# Machine-learning estimates for real and hypothetical materials (not first-principles results)

crystal, symmetry, theory, energy offset of the next same-spin conduction band [eV]
CuBSbO6, "P42nm, no. 102", ML-r²SCAN+U, 0.0
SrMgCuO3, P-1, ML-DFT-r2SCAN, 0.1
NpCs2H2Cl4, "I4/mmm, no. 139", ML-r²SCAN+rVV10, 0.0
TaFeMg2S6, "P21/m, no. 11", ML-r²SCAN+U, 0.0
MnSrGe2Se6, "C2/c, no. 15", ML-r²SCAN+rVV10, 0.1
ErMn3MoO2F15, P1, ML-r²SCAN+U, 0.2
NaLaNiO3, P-1, ML-r²SCAN+U, 0.1
Cr3InK4O8, "Cc, no. 9", ML-r²SCAN+U, 0.2
C4H2Sr2NiO5S, "P21, no. 4", ML-r²SCAN+rVV10, 0.0
Tl2CuAuO2, F222, ML-r²SCAN+U, 0.4
MnSc6As2S14, "P3, no. 143", ML-DFT-r2SCAN, 0.1
VFeNaO4, "Pnma, no. 62", ML-r²SCAN+U, 0.0